Estimates for ideal, clean interfaces

Compound  Theory  Work of separation (WoS) [J m-2]
Pm-3m LaCd(110) on P21/m Nb2Se3(10-1)  surrogate r²SCAN+rVV10  1.63